Estimates, from a fitted model

# ML-estimated band gap [eV]
Rb2Ca2W0.3S2.7O12: 4.6
Nd4TlGa5Te14: 0.8
Ga3BC3: 2.1
Y4GaSbSe9: 1.4
Ga1.6Al0.4S3: 3.3
Ag2MnSe4Sn [I-42m, No. 121]: 1.3
ReBrN: 1.5
K0.94Na0.06MnSb: 0.8
In2CoSe4: 1.3
BaTlTaO4: 3.4
Mg0.39Zn0.61O: 4.2
CaRu0.2Re0.8O3: 0.31
Cs4Hf3Se15: 1.9
Cs2NaScBr6: 4.3
Er0.9Yb0.1FeO3: 2.1
Ho2O3.3S0.7Sr: 4.4
BaLiAsS4: 2.8
CrTa0.97Nb0.03O4: 2.9
SrMnSeO: 2.3
RbBeCr5Te9: 0.35
Li2S3Mo3O16: 3.1
HgTeF: 1.7
NaSc(SO3)2: 5.7
Ga2SiSnS6: 2.4
CsFeAs2O7: 2.5
GdP0.05H2N0.95O5: 4.9
Ca2YbGaSe5: 1.9
LiCaP: 2.3
CsLi2PS4: 3.7
Rb3Nb2Te11As: 0.79
Eu0.2Sr0.8In2As2: 0.27
Cr0.5Fe1.5O3: 1.8